Surrogate-model predictions

When a film of Cmcm Hf3AlN(010) on Pm-3m FeRh(100) is calculated with ML-estimated r2SCAN+rVV10, the ideal work of separation is 4.18 J m-2.
When a film of Im-3m Mo(100) on P6/mmm LaCu2(0001) is calculated with ML-estimated r2SCAN+rVV10, the ideal work of separation is 3.78 J m-2.
When R-3m KLuS2(0001) on Cmme Pb2OClF(001) is calculated with ML-estimated r2SCAN+rVV10, the ideal work of separation is 0.29 J m-2.
When a film of Pnnm PtGe2(010) on Fm-3m LaTe(100) is calculated with ML-estimated r2SCAN+rVV10, the ideal work of separation is 1.56 J m-2.
When Fm-3m Ni(100) on C2/m Nb6C5(021) is calculated with ML-estimated r2SCAN+rVV10, the ideal work of separation is 3.24 J m-2.
When a film of R-3c Al2O3(0001) on P-3m1 Pr2O2S(0001) is calculated with ML-estimated r2SCAN+rVV10, the ideal work of separation is 1.81 J m-2.
When a film of Fm-3m CaSe(100) on F-43m VFeSb(110) is calculated with ML-estimated r2SCAN+rVV10, the ideal work of separation is 0.86 J m-2.
We ran ML-estimated r2SCAN+rVV10 on a film of Im-3m Fe(110) on P4/mmm MnPd(001) and found that its ideal work of separation is 4.61 J m-2.
When a film of Fm-3m Co2MnSn(100) on P63/mmc Tm(0001) is calculated with ML-estimated r2SCAN+rVV10, the ideal work of separation is 4.29 J m-2.
We ran ML-estimated r2SCAN+rVV10 on a film of Pnnm Pd2B(010) on Pm-3m HoHg(110) and found that its ideal work of separation is 2.93 J m-2.
When a film of Pm-3m NbO(100) on P63/mmc Cd(0001) is calculated with ML-estimated r2SCAN+rVV10, the ideal work of separation is 1.98 J m-2.
We ran ML-estimated r2SCAN+rVV10 on a film of I4/mmm La2BiO2(101) on Fm-3m Co2MnSn(110) and found that its ideal work of separation is 1.71 J m-2.
We ran ML-estimated r2SCAN+rVV10 on a film of P6/mmm LaZn5(0001) on Fm-3m Ag(100) and found that its ideal work of separation is 2.31 J m-2.
When a film of P21/m Pt6Si5(001) on Pm-3m VIr3(111) is calculated with ML-estimated r2SCAN+rVV10, the ideal work of separation is 4.25 J m-2.
When a film of P-3m1 Ta2C(0001) on P-4m2 Ga2AsP(100) [zincblende (110)] is calculated with ML-estimated r2SCAN+rVV10 (remark: this method failed a lab check: work of separation), the ideal work of separation is 3.19 J m-2.
We ran ML-estimated r2SCAN+rVV10 on Mg(0001)/BaWO4(101) (remark: this method failed a lab check: a work of adhesion's change between two substrates) and found that its ideal work of separation is 0.4 J m-2.
We ran ML-estimated r2SCAN+rVV10 on a film of F-43m ZnTe(110) on F-43m GaP(110) and found that its ideal work of separation is 0.47 J m-2.
We ran ML-estimated r2SCAN+rVV10 on Fm-3m NbN(100) on Fm-3m SnTe(100) (remark: this method failed a lab check: work of separation) and found that its ideal work of separation is 1.27 J m-2.
We ran ML-estimated r2SCAN+rVV10 on a film of C2/m HgCdO2(100) on I41/amd ThSiO4(110) and found that its ideal work of separation is 0.98 J m-2.
When Na(110) on Sr-ended SrHfO3(101) (orthorhombic perovskite structure) is calculated with ML-estimated r2SCAN+rVV10 (remark: this method failed a lab check: a work of adhesion's change between two substrates), the ideal work of separation is 0.54 J m-2.
When a film of Fm-3m YP(100) on Pnma Sb2Se3(100) is calculated with ML-estimated r2SCAN+rVV10 (remark: this method failed a lab check: work of separation), the ideal work of separation is 0.47 J m-2.
When a film of P63/mmc V2AlC(0001) on R-3c AlF3(01-12) is calculated with ML-estimated r2SCAN+rVV10 (remark: this method failed a lab check: work of separation), the ideal work of separation is 0.94 J m-2.
We ran ML-estimated r2SCAN+rVV10 on Co(0001)/YB6(111) (remark: this method has passed no lab check, and failed one on pairs that react) and found that its ideal work of separation is 3.02 J m-2.
When a film of C2/m Sr2Ru3O10(100) on Pm-3m TaIr3(110) is calculated with ML-estimated r2SCAN+rVV10, the ideal work of separation is 3.41 J m-2.